C19H13BrO3S (P-1) was studied in ML-r2SCAN+rVV10, where its CBM effective mass equals 8 m₀.

Within ML-r2SCAN+rVV10, S20H14Ni2 (P21/c) is found to have a CBM effective mass of 6 m₀.

Within ML-r2SCAN+U, Tl2UCl6 (C2/m) is found to have a CBM effective mass of 13 m₀.

Within ML-r2SCAN+rVV10, ZnSbCl7 (C2/c) is found to have a CBM effective mass of 1.9 m₀.

Within ML-r2SCAN, Rb2MoO3(SeO3) (Pnma) is found to have a CBM effective mass of 5 m₀.

Within ML-r2SCAN+rVV10, Si24H40O6 (P-1) is found to have a CBM effective mass of 2.5 m₀.

Within ML-r2SCAN+rVV10, Ba4AsBr5 (Immm) is found to have a CBM effective mass of 0.5 m₀.

Rb3YF6 (Fm-3m) was studied in ML-r2SCAN, where its CBM effective mass equals 0.6 m₀.

Within ML-r2SCAN, LiNdSiO4 (Pnma) is found to have a CBM effective mass of 0.7 m₀.

TaMoReS6 (P1) was studied in ML-r2SCAN+rVV10, where its CBM effective mass equals 1.0 m₀.

silicon tetrafluoride (SiF4) (Im-3) was studied in ML-r2SCAN+rVV10, where its CBM effective mass equals 0.7 m₀.

Within ML-r2SCAN, Ag2SbInS4 (Pmn21) is found to have a CBM effective mass of 0.5 m₀.